# Estimates from a network trained on simulations for materials that may not exist (not simulated directly)

Calculations on the magnesium interstitial in monoclinic Na$_3$TcN$_3$ [P2$_1$/c] with an ML model of the study of a defect (r2SCAN, against HSE06's band edges) (remark: further charges may be stable) yield a defect formation energy (DFE) with E$_F$ at the center of the band gap, under defect-favoring growth conditions of 2.2 eV.

Calculations on orthorhombic TbMgInS$_4$ [Imma] with ML-r²SCAN yield an incompressibility of 70 GPa.

With ML-r2SCAN+rVV10, we obtain for a cubic zinc sulfide (110)/Ca$_5$P$_3$O$_{12}$F(10$\bar{1}$1) junction (remark: this method failed a lab check) an ideal work of separation of 0.7 J m⁻².

With ML-r2SCAN, without spin-orbit coupling, over all directions, we obtain for La4InGaWO13 [C2/c] an electron band mass of 5 m0.

Calculations on CdZnTe$_2$(100) [zincblende (110)] on a germanium(110) substrate with ML-r2SCAN+rVV10 with HSE06 band edges yield a band offset VBM(CdZnTe$_2$) − VBM(Ge) of -1.0 eV.

With ML-r2SCAN with hybrid band edges, we obtain for the a-Sc$_{0.8}$Mg$_{0.2}$O$_{1.4}$/1L-WS$_2$ interface (remark: a learned potential made the glass; this method failed a lab check) a conduction band offset (CBO, Sc$_{0.8}$Mg$_{0.2}$O$_{1.4}$ relative to WS$_2$) of 2.6 eV.

Calculations on amorphous (TeO$_2$)$_{0.62}$(HfO$_2$)$_{0.25}$(ZnO)$_{0.13}$ with ML-r2SCAN+rVV10 (remark: a learned potential made the glass) yield an energy of formation ΔE$_f$ of -1.8 eV atom⁻¹.

With ML-r2SCAN with HSE06's shift, we obtain for amorphous Fe77Hf23 oxynitride with 21% N (remark: a learned potential made the glass; this method failed a lab check) a predicted band gap energy by the Tauc method of 3.4 eV.

Calculations on monoclinic ZnSnAsSb [Cc] with ML-r²SCAN yield a predicted band-gap energy of 0.1 eV.

Calculations on cubic magnesium gallium selenide [Fd$\bar{3}$m] with ML-HSE06 yield a predicted band-gap energy of 1.3 eV.

With ML-r2SCAN+rVV10 with HSE06 band edges, we obtain for a film of tungsten diboride (0001) on rhombohedral molybdenum disulfide (0001) (remark: this method failed a lab check) an n-SBH of 0.6 eV.

Calculations on La3Pt on amorphous HfO2 with 7 O/nm² between them with ML-r²SCAN (remark: a learned potential made the glass; this method failed a lab check) yield an EWF of 3.4 eV.